Rough figures, taken from calculations and perturbed at random.

Using approximate DFT (r2SCAN), we find that the upper-bound estimate of the three-dimensional migration energy barrier for antimony diffusing interstitially in β-Ga₂O₃ (C2/m, 3+ charge state) is about 2.12 eV.
Evaluating the upper-bound estimate of the three-dimensional migration energy barrier for vacancy-mediated chlorine diffusion on the oxygen sublattice in tetragonal OSn (P4/nmm, 3+ charge state) (remark: The lowest form's or the saddle's largest moves, in the smaller cell and then in HSE06, add up to over 0.8 Å, so HSE06's value is less sure) with approximate DFT (r2SCAN) gives 2.5 eV.
Applied to chromium diffusing interstitially in rutile O₂Ti (P4₂/mnm, 3+ charge state, unpaired electrons: 3) (remark: By the program's test, r2SCAN's top is a crossing of two electronic states, and not a smooth saddle), approximate DFT (r2SCAN) gives the upper-bound estimate of the three-dimensional migration energy barrier as 1.74 eV.
Q: What is the approximate DFT (r2SCAN) upper-bound migration energy E_m parallel to the (0 1 0) plane for vacancy-mediated fluorine diffusion on the oxygen sublattice in polar orthorhombic HfO₂ (Pca2₁, 3+ charge state) (remark: The guest and the vacancy have formal charges of one sign, so they may repel, and be kept together only by the definition)? A: 1.32 eV.
Approximate DFT (r2SCAN) puts the upper-bound estimate of the three-dimensional migration energy barrier for He migration by the interstitial mechanism in La2O3 (P-3m1, hexagonal, charge 0) (remark: The lowest form's or the saddle's largest moves, in the smaller cell and then in HSE06, add up to over 0.8 Å, so HSE06's value is less sure) at about 2.08 eV.
